# Values estimated by a neural network (not calculations)

Calculations on amorphous Se56Ge32S12 with ML-r²SCAN+rVV10 (remark: a learned potential made the glass) yield a Young's modulus of 16.0 GPa.
Calculations on MoRhPd (space group I4mm) with ML-r2SCAN meta-GGA yield a phonon-limited resistivity at 300 K of 13.5 μΩ cm.
With ML-r2SCAN meta-GGA, we obtain for a film of HfPb on amorphous SiO2 (remark: a learned potential made the glass) a unrelaxed work of separation of 0.21 J/m².
With ML-r²SCAN+U, we obtain for AgMn(CO3)2 (space group P-1) a hole mass of 4.8 m_e.
With ML-r2SCAN meta-GGA, we obtain for the Ge_Sn + Sn_Ge antisite pair in ordered BeSn0.5Ge0.5P2 (space group I-4) (charge: 0) an energy to exchange two nearby atoms of -0.08 eV.
Calculations on the NbP(001) (I41md)/CaF2(111) (Fm-3m) interface with ML-r²SCAN+rVV10 with HSE06 band edges (remark: this method failed a lab check) yield an electron barrier of 2.33 eV.
Calculations on Zr and Ti on each other's sites in Ba4Ca4ZrTi7O24 (space group P312) (charge: 0) with ML-r2SCAN meta-GGA yield an energy to exchange two nearby atoms of -0.07 eV.
Calculations on Sn dissolved in Mo at 600 K with ML-r2SCAN meta-GGA yield a free energy of segregation to grain boundaries of -0.92 eV.
With ML-r2SCAN meta-GGA, we obtain for Cs5SCl4 (space group P-3m1) a formation energy of -2.01 eV per atom.
Calculations on Y2O2(ZrN2) (space group P-3m1) with ML-r²SCAN+rVV10 yield a shear modulus of 91 GPa.
With ML-r²SCAN+rVV10, we obtain for Ti3WO6(PO4)2 (space group P1) a bulk modulus of 108 GPa.
With ML-r²SCAN with HSE06 band edges, we obtain for Cu on Mg's site in MgMoO4 (space group P2/c) (in the growth that favours it most) (remark: further charges may be stable) a formation energy with Fermi level in mid gap of 0.27 eV.
With ML-r²SCAN+U, we obtain for the (212) facet of KTlF2 (space group P4/nmm) (from the bulk band edges) an ionization energy of 5.01 eV.
Calculations on a bromine-for-sulfur substitution (Br_{S}) in PtS2 (space group R-3m) (under the most favorable growth conditions for the defect) with ML-r²SCAN+rVV10 with HSE06 band edges (remark: further charges may be stable) yield a formation energy with Fermi level in mid gap of 1.52 eV.
Calculations on Sr2YCoO5 (space group Cc) with ML-r²SCAN+U yield a hole mass of 8.1 m_e.
With ML-r2SCAN meta-GGA, we obtain for Ba2ZnMoO6 (space group Fm-3m) a hole mass of 1.82 m_e.
Calculations on Rb4NaCuO3 (space group Immm) with ML-r2SCAN meta-GGA yield a bulk modulus of 27.7 GPa.
Calculations on migration of the lanthanum interstitial in BaSr2La4 (space group Immm) (path: the easiest) with ML-r²SCAN on a learned potential's paths yield a migration barrier of 0.29 eV.
With ML-r²SCAN+U, we obtain for Al2ZnMnO6 (space group R3) (temperature: 300 K) an isotopically pure lattice thermal conductivity of 12.0 W/(m K).
Calculations on K2GeSbP15 (space group P1) with ML-r²SCAN+rVV10 yield a hole mass of 2.54 m_e.
Calculations on a film of crystalline Nb3W on amorphous HfO2, with 2 interfacial O atoms per nm² with ML-r2SCAN meta-GGA (remark: a learned potential made the glass) yield a unrelaxed work of separation of 3.21 J/m².
Calculations on the MgO(100) (Fm-3m)/Lu2O3(100) (Ia-3) heterojunction with ML-r²SCAN+rVV10 with HSE06 band edges yield a valence offset (film less substrate) of -0.09 eV.
With ML-DD-RSH-CAM, we obtain for a chlorine-for-oxygen substitution (Cl_{O}) in Sr2YSbO6 (space group P21/c) (remark: further charges may be stable) a transition level above valence band (+1/0) of 5.98 eV.
Calculations on amorphous Ti0.95Si0.05O1.13N0.58 with ML-r2SCAN meta-GGA (remark: a learned potential made the glass) yield a static dielectric constant of 33.9.
Calculations on the (010) facet of Ca2PdCo (space group P21/m) with ML-RPBE yield an adsorption energy of H by RPBE of -0.47 eV.
Calculations on Ti on Se's site in In2Se3 (space group Cc) (in the growth that favours it most) with ML-r²SCAN+rVV10 with HSE06 band edges (remark: further charges may be stable) yield a formation energy with Fermi level in mid gap of 2.39 eV.
Calculations on amorphous Te57Ge24Sb19 with ML-r²SCAN with HSE06's shift (remark: a learned potential made the glass; this method failed a lab check) yield a predicted Tauc gap of 0.54 eV.
Calculations on the PbTiO3/Ba0.5Sr0.5TiO3 heterojunction, strained to SrTiO3 (001) with an ML model of a dielectric-dependent hybrid + spin-orbit coupling (remark: this method failed a lab check) yield an electron barrier from the first layer into the second of 0.02 eV.
Calculations on the interface between CoAl(110) and ScB2(10−11) with ML-r²SCAN+rVV10 (remark: this method failed a lab check) yield a work of separation of 3.31 J/m².
With ML-r2SCAN meta-GGA, we obtain for Er4(Te4O10)(WO4)4 (space group P-1) a formation energy of -2.43 eV per atom.
Calculations on YSc2In6S12 (space group P63/mmc) with ML-r2SCAN meta-GGA yield a predicted band gap of 0.00 eV.
Calculations on NaRhAs2O7 (space group P21) with ML-r2SCAN meta-GGA yield a hole mass of 4.3 m_e.